Lu3AlWO12B2 (space group R3), temperature: 300 | ML-r²SCAN | direction-averaged phonon thermal conductivity of the isotopically pure crystal at room temperature from the Boltzmann transport equation with r2SCAN 4.0 W/m·K
ScGa2InO6 (space group C2/c) | ML-r²SCAN | direction-averaged phonon thermal conductivity of the isotopically pure crystal at room temperature from the Boltzmann transport equation with r2SCAN 12.4 W/m·K
CsAgS (space group Cmcm), at 300 K | ML-r²SCAN+rVV10 | isotopically pure κ_ph 0.97 W/m·K
Pd3LaRbK4C6 (space group P-1) | ML-r²SCAN | direction-averaged phonon thermal conductivity of the isotopically pure crystal at room temperature from the Boltzmann transport equation with r2SCAN 2.47 W/m·K
Sn7Ti7MgO29 (space group Fmm2), temperature: 300 K | ML-r²SCAN | isotopically pure κ_ph 6.2 W/m·K
PbVO4 (space group I41md), at 300 K | ML-r²SCAN+U | isotopically pure κ_ph 2.92 W/m·K
MgFeInO4 (space group Imma), at 300 K | ML-r²SCAN+U | isotopically pure κ_ph 19.9 W/m·K
AuLaTeO6 (space group P-31c), temperature: 300 K | ML-r²SCAN | isotopically pure κ_ph 5.8 W/m·K